cubic Na2Se (110)/cubic BaTe (100) interface by ML-r2SCAN+rVV10 with HSE06 band edges -> valence band discontinuity ΔEv (positive if higher in the film) -0.79 eV
Cmc21 Ag2GeS3(100) on Fm-3m Rb2PbCl6(111) by ML-r2SCAN+rVV10 with HSE06 band edges -> valence band discontinuity ΔEv (positive if higher in the film) 1.61 eV
cubic Na2S (110)/tetragonal AlInP2 (100) [zincblende (110)] interface, coincidence cell 3 by ML-r2SCAN+rVV10 with HSE06 band edges -> valence band discontinuity ΔEv (positive if higher in the film) -1.81 eV
trigonal AgScSe2 (10-12)/cubic Na2Se (110) interface by ML-r2SCAN+rVV10 with HSE06 band edges -> valence band discontinuity ΔEv (positive if higher in the film) 1.25 eV
wolframite-type NiWO4 (120)/tetragonal CaMoO4 (001) interface by ML-r2SCAN+rVV10 with HSE06 band edges -> valence band discontinuity ΔEv (positive if higher in the film) 1.30 eV
cubic KCl (110)/cubic KCl (100) interface, coincidence cell 3 by ML-r2SCAN+rVV10 with HSE06 band edges -> valence band discontinuity ΔEv (positive if higher in the film) 0.15 eV
cubic LiCl (100)/pyroxene-type BiGaO3 (010) interface, coincidence cell 2 by ML-r2SCAN+rVV10 with HSE06 band edges -> valence band discontinuity ΔEv (positive if higher in the film) -1.78 eV
rhombohedral RbSmS2 (0001)/cubic BaTe (100) interface by ML-r2SCAN+rVV10 with HSE06 band edges (remark: 4f levels left out) -> valence band discontinuity ΔEv (positive if higher in the film) 1.59 eV
β-Ba2TiO4 (10-1)/triclinic HfZrO4 (001) [baddeleyite (001)] interface by ML-r2SCAN+rVV10 with HSE06 band edges -> valence band discontinuity ΔEv (positive if higher in the film) 0.17 eV
cubic CoAl2O4 (110)/cubic Si (100) interface, coincidence cell 2 by ML-r2SCAN+rVV10 with HSE06 band edges -> valence band discontinuity ΔEv (positive if higher in the film) -2.43 eV
Pn-3m Cu2O(110) on Pnma Ca2Si(001) by ML-r2SCAN+rVV10 with HSE06 band edges -> valence band discontinuity ΔEv (positive if higher in the film) -1.45 eV
R-3c Ga2O3(01-12) on P21/c Ca3WO6(10-1) by ML-r2SCAN+rVV10 with HSE06 band edges -> valence band discontinuity ΔEv (positive if higher in the film) -0.16 eV
Pmn21 Cu2ZnSiS4(110) on Cmce Bi2TeO6(010) by ML-r2SCAN+rVV10 with HSE06 band edges -> valence band discontinuity ΔEv (positive if higher in the film) 1.93 eV
rhombohedral Bi2Te3 (0001)/tetragonal KGa3 (110) interface by ML-r2SCAN+rVV10 with HSE06 band edges -> valence band discontinuity ΔEv (positive if higher in the film) -0.96 eV
R-3 CaSnF6(01-12) on F-43m AlP(110) by ML-r2SCAN+rVV10 with HSE06 band edges -> valence band discontinuity ΔEv (positive if higher in the film) -5.63 eV
P-4m2 InGaAs2(100) [zincblende (110)] on Fm-3m MgS(100) by ML-r2SCAN+rVV10 with HSE06 band edges -> valence band discontinuity ΔEv (positive if higher in the film) 1.54 eV
perovskite YScO3 (001)/tetragonal CdGeAs2 (100) interface by ML-r2SCAN+rVV10 with HSE06 band edges -> valence band discontinuity ΔEv (positive if higher in the film) -2.81 eV
F-43m AlSb(111)B on Fm-3m CeO2(110) by ML-r2SCAN+rVV10 with HSE06 band edges -> valence band discontinuity ΔEv (positive if higher in the film) 2.67 eV
orthorhombic Ge2ON2 (110)/spinel Mg2GeO4 (110) interface by ML-r2SCAN+rVV10 with HSE06 band edges -> valence band discontinuity ΔEv (positive if higher in the film) 0.66 eV
R-3m CsICl2(01-12) on P-3m1 HfS2(0001) by ML-r2SCAN+rVV10 with HSE06 band edges -> valence band discontinuity ΔEv (positive if higher in the film) 0.06 eV
orthorhombic Ba2ZnSb2 (010)/kesterite Cu2ZnSnS4 (100) interface by ML-r2SCAN+rVV10 with HSE06 band edges -> valence band discontinuity ΔEv (positive if higher in the film) 0.79 eV
orthorhombic ZnSb (001)/orthorhombic CsPbBr3 (010) interface by ML-r2SCAN+rVV10 with HSE06 band edges -> valence band discontinuity ΔEv (positive if higher in the film) 1.08 eV
F-43m ZnTe(110) on P4mm PbTiO3(100) by ML-r2SCAN+rVV10 with HSE06 band edges -> valence band discontinuity ΔEv (positive if higher in the film) 1.37 eV
orthorhombic PbZrO3 (100)/tetragonal Cu2ZnSiTe4 (001) interface by ML-r2SCAN+rVV10 with HSE06 band edges -> valence band discontinuity ΔEv (positive if higher in the film) -1.37 eV